At the ML-r2SCAN+U level, Cs2PuO3 (space group Cmc21) shows a B0 of 37.2 GPa.